{"formula": "LuRh2(110) [Fd-3m]/SnO2(100) [P42/mnm] stack, lattice match 3", "xc": "ML-r2SCAN+rVV10", "shortest distance across [Å]": 2.01}